ML-vdW-DF-cx gives Si2Te5 (R-3m) a formation enthalpy of 0.10 eV/atom.
ML-DFT (r2SCAN) predicts that Hf2ZrNi4Bi2Sb2 (I-42m) (at a temperature of 300 K) has an isotope-pure lattice thermal conductivity (LTC) of 7.3 W/m-K.